Surrogate-model predictions for materials that may not exist.

formula	symmetry	system	method	defect formation energy [eV]
triclinic Pd₄AlSi₃N₈	P1	neutral nitrogen monovacancy, N-rich	ML-r2SCAN	1.17
Ta11W5	Pm	neutral Ta vacancy, Ta-rich	ML-r2SCAN	3.23
triclinic SnNb₂TeO₁₀	P1	neutral oxygen monovacancy, O-rich	ML-r2SCAN	1.82
PtSn2	P21/c	neutral Pt vacancy, Pt-rich	ML-r2SCAN	2.11